Learned estimates of DFT results for known or invented materials (not simulated directly)

crystal & functional & remark & predicted optical band gap (Tauc) [eV] \\
\hline
melt-quenched amorphous Hf₀.₆₆Zr₀.₂₁P₀.₁₃O₂.₀₆ & ML-r2SCAN with HSE06's shift & a learned potential made the glass; this method failed a lab check & 5.40 \\
melt-quenched amorphous Al₀.₆₄Si₀.₂₆B₀.₁O₁.₆₃ & ML-r2SCAN with HSE06's shift & a learned potential made the glass; this method failed a lab check & 6.13 \\